# Learned estimates of DFT results for known or invented materials

At the ML-r²SCAN+rVV10 with HSE06 band edges level, a Pm-3n tungsten(111)/Fd-3m lanthanum hafnate (110) Schottky contact (remark: this method failed a lab check) shows a Φ_Bn of 1.88 eV. According to ML-r²SCAN+rVV10 with HSE06 band edges, a Fm-3m aluminum(111)/Fm-3m K2SiCl6(111) Schottky contact (remark: this method failed a lab check) has a Φ_Bn of 1.01 eV. At the ML-r²SCAN+rVV10 with HSE06 band edges level, a P6_3/mmc tantalum disulfide (0001)/Cc gallium(III) selenide (010) Schottky contact (remark: this method failed a lab check) shows a Φ_Bn of 1.74 eV. According to ML-r²SCAN+rVV10 with HSE06 band edges, an Im-3m iron(110)/P-1 magnesium pyrovanadate (001) Schottky contact (remark: this method failed a lab check) has a Φ_Bn of 0.56 eV. At the ML-r²SCAN+rVV10 with HSE06 band edges level, a Cmcm Hf3AlN(021)/P6_3mc magnesium telluride (10-10) Schottky contact (remark: this method failed a lab check) shows a Φ_Bn of 1.13 eV. According to ML-r²SCAN+rVV10 with HSE06 band edges, a Cmcm zirconium digermanide (010)/P4mm lead titanate (100) Schottky contact (remark: this method failed a lab check) has a Φ_Bn of 0.29 eV. At the ML-r²SCAN+rVV10 with HSE06 band edges level, a C2/m cobalt monogermanide (001)/C2/m Gd3BiO3(001) Schottky contact (remark: this method failed a lab check; 4f levels left out) shows a Φ_Bn of 1.04 eV. According to ML-r²SCAN+rVV10 with HSE06 band edges, a P4/mmm iron platinum (001)/Pnma SrCaSi(100) Schottky contact (remark: this method failed a lab check) has a Φ_Bn of 0.33 eV. According to ML-r²SCAN+rVV10 with HSE06 band edges, an I4/mmm indium(101)/I4/mmm Sm2O2Te(102) Schottky contact, lattice match 3 (remark: this method failed a lab check; 4f levels left out) has a Φ_Bn of 0.85 eV. At the ML-r²SCAN+rVV10 with HSE06 band edges level, Fm-3m NbC(100) on P21/c ZrO2(11-1) (remark: this method failed a lab check) shows a Φ_Bn of 1.29 eV. According to ML-r²SCAN+rVV10 with HSE06 band edges, Fm-3m Al(100) on Cmcm AgCuS(010) (remark: this method failed a lab check) has a Φ_Bn of 0.47 eV. At the ML-r²SCAN+rVV10 with HSE06 band edges level, I4/mmm NbGa3(001) on Fm-3m MgO(100) (remark: this method failed a lab check) shows a Φ_Bn of 3.10 eV. According to ML-r²SCAN+rVV10 with HSE06 band edges, a Pm-3m HfIr3(100)/Pnma calcium hydride (011) Schottky contact (remark: this method failed a lab check) has a Φ_Bn of 1.01 eV. At the ML-r²SCAN+rVV10 with HSE06 band edges level, a Pm-3n niobium-tin(100)/Pbcn calcium metaborate (101) Schottky contact (remark: this method failed a lab check) shows a Φ_Bn of 2.22 eV. At the ML-r²SCAN+rVV10 with HSE06 band edges level, a Pnma dicobalt silicide (101)/I-4 zinc aluminum telluride (001) Schottky contact (remark: this method failed a lab check) shows a Φ_Bn of 1.27 eV. According to ML-r²SCAN+rVV10 with HSE06 band edges, I4/mmm TaNi2(001) on I-42d ZnCN2(100) (remark: this method failed a lab check) has a Φ_Bn of 2.44 eV.